Estimates for ideal, clean interfaces

Q: What does ML-estimated r2SCAN+rVV10 give for Fm-3m NdSe(100) grown on P-62m SrAs(10-10) (remark: this method failed a lab check: work of separation)?
A: The separation work is 0.99 J/m².